Neural-network predictions for known or invented materials (not simulated directly)

According to ML-r2SCAN+rVV10, a-Zn-W-O (cation ratio Zn:W = 64:36) (remark: a learned potential made the glass) has a Young modulus of 56 GPa. According to ML-r2SCAN+rVV10, amorphous B74Ni21Sr5 oxide (remark: a learned potential made the glass) has a Young modulus of 47.1 GPa. At the ML-r2SCAN+rVV10 level, amorphous Nb74Sr21Ta5 oxide (remark: a learned potential made the glass) shows a Young modulus of 64 GPa. At the ML-r²SCAN level, amorphous Co-Ta-B-Fe alloy (18 at.% Ta, 16 at.% B and 8 at.% Fe, balance Co) (remark: a learned potential made the glass; the modulus is about 15% above a fully relaxed glass's) shows a Young modulus of 185 GPa. At the ML-r²SCAN level, amorphous Co-Ir-Ba alloy (23 at.% Ir and 13 at.% Ba, balance Co) (remark: a learned potential made the glass; the modulus is about 15% above a fully relaxed glass's) shows a Young modulus of 79 GPa. According to ML-r2SCAN+rVV10, a-Al19.5Hf11.6Si10.4O29.3N29.3 (remark: a learned potential made the glass) has a Young modulus of 173 GPa. At the ML-r2SCAN+rVV10 level, a-Se-S-Ti-Te (22 at.% S, 17 at.% Ti and 16 at.% Te, balance Se) (remark: a learned potential made the glass) shows a Young modulus of 21.9 GPa. According to ML-r2SCAN+rVV10, a-In-La-Ge-O (cation ratio In:La:Ge = 76:18:6) (remark: a learned potential made the glass) has a Young modulus of 97 GPa.